Properties predicted by machine learning for possibly hypothetical materials.

Ba3AlHO4 (I4/mcm, tetragonal) / ML-r2SCAN+rVV10 (remark: without LO-TO splitting) / highest optical phonon frequency at Γ: 905 cm-1
K3Ta3O6(BO3)2 (P31m) / ML-DFT-r2SCAN (remark: without LO-TO splitting) / highest optical phonon frequency at Γ: 1317 cm-1
lanthanum cadmium hafnium oxide La2CdHf2O8 (P-4m2, tetragonal) / ML-DFT-r2SCAN (remark: without LO-TO splitting) / highest optical phonon frequency at Γ: 708 cm-1
CuZn2(PS4)2 (P-1, triclinic) / ML-DFT-r2SCAN (remark: without LO-TO splitting) / highest optical phonon frequency at Γ: 584 cm-1